formula, symmetry, method, effective mass of electrons [m0]
C9H15Br3O6S, P-1, ML-r2SCAN+rVV10, 7.1
Bi16H10I2O2, C2/c, ML-r2SCAN+rVV10, 0.252
PbBe4HfO7, P-1, ML-r2SCAN, 0.99
BiAl2Te4I, Pnma, ML-r2SCAN+rVV10, 0.58
C26H34Cl2Br6O4, P-1, ML-r2SCAN+rVV10, 7.4
Rb2CeNpUSe6, C2/m, ML-r2SCAN+rVV10, 5.7
LiCa2I2Cl2F, P-1, ML-r2SCAN+rVV10, 0.77
Cr2Se3S6, P-1, ML-r2SCAN+rVV10, 1.62
Sr6InN5, P63/mcm, ML-r2SCAN, 0.28
Ag2Th(AsO4)2, P21/c, ML-r2SCAN, 0.47
Na3DyTi2O7, P63/mcm, ML-r2SCAN, 1.79
Cs2CaCdF6, P-3m1, ML-r2SCAN+rVV10, 0.59